Machine-learning estimates, not calculations

ML-estimated HSE06 run on 3C-SiC (F-43m), first-neighbour pair formed by one H atom in place of a host C atom and S on the C sublattice finished: neutral complex dissociation energy = 2.6 eV